# Learned estimates of DFT results for materials that may not exist

Task: estimate the ML-r2SCAN result for amorphous HfSiO4 covered by crystalline Rh3SiN4, with 7 interfacial O atoms per nm² (remark: a learned potential made the glass).
Answer: work of separation with slabs frozen at the interface geometry 1.97 J/m^2

Task: estimate the ML-r2SCAN result for Zr3Tl on amorphous ZrO2 (remark: a learned potential made the glass).
Answer: work of separation with slabs frozen at the interface geometry 3.19 J/m^2